Machine-learning estimates, not calculations

formula, symmetry, case, functional, remark, result
Al2O3, C2/m, "Te_O bound to a nearest-neighbour O vacancy carrying total charge 0, θ-phase", estimated r2SCAN, -, energy barrier for diffusion (excluding formation) 4.38 eV
diamond-cubic Ge, Fd-3m, "nearest-neighbor pair of an extra, interstitial Na atom and Se on the Ge site", surrogate HSE06, -, neutral binding energy 0.22 eV
β-Ga2O3, -, single Mg atom replacing Ga in the first coordination shell of an interstitial Cl atom, ML-estimated HSE06, -, binding energy (positive if they attract) (between neutral defects) 2.91 eV
hafnon (HfSiO4), -, complex of a Mg_Si substitution and substitutional zinc on the silicon sublattice, ML-HSE06, -, energy gain upon Mg_Si(-2) + Zn_Si(-2) → Mg_Si–Zn_Si(-4) -1.46 eV
monoclinic HfO2, -, nearest-neighbour pair of In occupying one Hf site and a single Mn interstitial, ML-predicted HSE06, -, binding energy (positive if they attract) (between neutral defects) 3.38 eV
Sc2O3, Ia-3, "S interstitial carrying total charge -2, bixbyite", ML-predicted r2SCAN, -, kinetic barrier to long-range diffusion 1.85 eV
zinc-blende SiGe, F-43m, "complex of Cd on the Ge site and a C atom at an interstitial site, an ordered alloy", surrogate HSE06, -, binding energy (positive if they attract) (Fermi level at the conduction band's bottom) 0.35 eV
orthorhombic Si2N2O, -, Cu interstitial as a nearest neighbour of B substituting for Si, surrogate HSE06, -, binding energy (positive if they attract) (Fermi level at mid-gap) 1.4 eV
4H-SiC, P63mc, Mn at a Si site paired with P in place of one C atom, surrogate HSE06, -, binding energy of the pair in charge state +2 0.05 eV
antiferrodistortive SrTiO3, -, "extra, interstitial chromium atom beside carbon substituting for strontium", surrogate HSE06, shallow levels aren't counted, thermodynamic charge transition level (+2/+1) from the valence band 2.18 eV
cubic BN, -, F atom occupying a N site paired with a H atom at an interstitial site, ML-HSE06, -, neutral binding energy 3.01 eV
rutile GeO2, -, Zn replacing a Ge atom paired with a vacancy on the Ge site, estimated HSE06, -, binding energy for Zn_Ge(0) + v_Ge(0) → Zn_Ge–v_Ge(0) 1.61 eV